Surrogate-model predictions for possibly hypothetical materials (not calculations)

## amorphous Ag98Al2 oxide
ML-r²SCAN+rVV10 results
remark: a learned potential made the glass
modulus of elasticity in tension: 56 GPa

## amorphous Ta-Zr-Y-Si-O (cation ratio Ta:Zr:Y:Si = 67:20:8:5)
ML-r²SCAN+rVV10 results
remark: a learned potential made the glass
formation energy per atom: -3.20 eV/atom

## La2MgAl2CoPt6 (P1), (100) surface
ML-DFT (r2SCAN) results
surface formation energy: 1.33 J m-2

## Be16Ge15SiAs8P24 (P1), (112) surface
ML-DFT (r2SCAN) results
surface formation energy: 1.13 J m-2

## trigonal Na6InF12 (P3_121)
ML-hybrid DFT (HSE06) results
predicted band-gap energy: 2.42 eV

## hexagonal BaGa(BiO3)Cl2 (P6_3/m), O_Cl
ML-hybrid DFT (HSE06) results
remark: further charges may be stable
(0/-1) level relative to the valence band maximum: 1.63 eV

## iron-titanium-silicon-boron glass (57 at.% Fe, 9 at.% Ti, 24 at.% Si and 10 at.% B)
ML-DFT (r2SCAN) results
remark: a learned potential made the glass
material density: 6.28 g/cm3

## rhombohedral RhF3(10-14) on a trigonal GeO2(10-11) substrate
ML-r²SCAN+rVV10 results
remark: this method failed a lab check
work per unit area to separate the interface into two free surfaces: 2.07 J m-2

## crystalline W3ZrC4 on amorphous Al2O3
ML-DFT (r2SCAN) results
remark: a learned potential made the glass; this method failed a lab check
effective work function of the metal on the dielectric: 3.97 eV

## monoclinic ScSe4 (010) (C2/c), from the bulk band edges
ML-r²SCAN+rVV10 results
ionization energy: 5.41 eV

## face-centered cubic Pt, isolated Al solute atom
ML-DFT (r2SCAN) results
E_sol relative to the pure solute element: -2.96 eV

## Rh(111) on a PtSi(210) substrate
ML-r²SCAN+rVV10 results
remark: this method failed a lab check
reversible work per unit area to separate the interface into two free surfaces: 3.72 J m-2